Estimates from a network trained on simulations for real and hypothetical materials (not calculations):

crystal & space group & case & theory & result \\
\hline
Na9Li3Sn2Ge6Sb4O32(001) surface & P4_32_12 & - & an ML model of the study of adsorption in HSE06+D4 (starting from r2SCAN's structures) & H* adsorption energy ΔE_ads (hybrid DFT, HSE06+D4) -0.90 eV \\
Sm10Gd5Tl3Si6 & P-3m1 & (11-20) surface & ML-RPBE & energy of hydrogen adsorption with the revised Perdew–Burke–Ernzerhof (RPBE) functional -0.90 eV \\
Th13Ge3(132) surface & Pmm2 & - & ML-RPBE & energy of hydrogen adsorption with the revised Perdew–Burke–Ernzerhof (RPBE) functional -0.78 eV \\
PtAl(10-14) surface & R-3m & - & ML-r2SCAN & E_ads of OOH (r2SCAN) 2.57 eV \\
HfZr3N(010) surface & Pmn2_1 & - & ML-r2SCAN & E_ads of NH3 (r2SCAN) -1.36 eV \\
Sc2CoIn(110) surface & P4/mmm & - & an ML model of the study of adsorption in HSE06 (starting from r2SCAN's structures) & O adsorption energy (HSE06) -2.62 eV \\
Cr2NiIr8(001) surface & C2/m & - & ML-RPBE & energy of adsorption of COOH (GGA-RPBE) -0.77 eV \\
MgRhAs(110) surface & F-43m & - & ML-r2SCAN & chlorine adsorption energy calculated with the r²SCAN functional -1.80 eV \\
Gd3Bi3TeO12(0001) surface & R-3 & - & an ML model of the study of adsorption in HSE06 (starting from r2SCAN+rVV10's structures) & H adsorption energy (HSE06) -0.03 eV \\
U2Rh2Sn(110) surface & P4/mbm & - & an ML model of the study of adsorption in HSE06+D4 (starting from r2SCAN's structures) & H* adsorption energy ΔE_ads (hybrid DFT, HSE06+D4) -0.65 eV \\
Co4Ni(121) surface & I4/m & - & ML-RPBE & energy of oxygen adsorption with the revised Perdew–Burke–Ernzerhof (RPBE) functional -0.02 eV \\
Fe2SiTe(110) surface & I-42d & - & ML-RPBE & energy of adsorption of OH (GGA-RPBE) -0.23 eV \\
AgPd5Te8(210) surface & F-43m & - & ML-RPBE & energy of hydrogen adsorption with the revised Perdew–Burke–Ernzerhof (RPBE) functional 0.27 eV \\
CoNiSn2(10-1) surface & P2/m & - & ML-RPBE & energy of carbon adsorption with the revised Perdew–Burke–Ernzerhof (RPBE) functional 2.64 eV \\
RbHf6N8 & P2/m & (111) surface & ML-r2SCAN & hydrogen adsorption energy calculated with the r²SCAN functional -0.58 eV \\
W3Ir5(110) surface & Cmmm & - & ML-BEEF-vdW, on RPBE's structures & N adsorption energy (BEEF-vdW) -1.10 eV \\